Estimates for ideal, clean interfaces

1. monoclinic Ir4Si5 (001)/hexagonal Ti2AlC (0001) interface: surrogate r2SCAN+rVV10 work of interfacial separation 4.62 J m-2
2. P4/nmm HfSiS(001) on Pm-3m HoTl(100): surrogate r2SCAN+rVV10 work of interfacial separation 1.72 J m-2
3. P42/mnm V8N(100) on R-3m CuInO2(11-20): surrogate r2SCAN+rVV10 (remark: this method failed a lab check: work of separation) work of interfacial separation 3.71 J m-2
4. high-temperature BaSiO3 (001)/tetragonal PbClF (001) interface: surrogate r2SCAN+rVV10 work of interfacial separation 0.44 J m-2
5. orthorhombic HfSi2 (001)/orthorhombic ScAlO3 (001) interface: surrogate r2SCAN+rVV10 (remark: this method failed a lab check: work of separation) work of interfacial separation 1.34 J m-2
6. I-42d SiO2(001) on R-3c IrF3(10-11): surrogate r2SCAN+rVV10 work of interfacial separation 1.63 J m-2
7. tetragonal LaOF (001)/cubic ZnGa2O4 (100) interface: surrogate r2SCAN+rVV10 work of interfacial separation 2.35 J m-2
8. tetragonal NbPd3 (001)/B2 YbIn (111) interface: surrogate r2SCAN+rVV10 work of interfacial separation 2.88 J m-2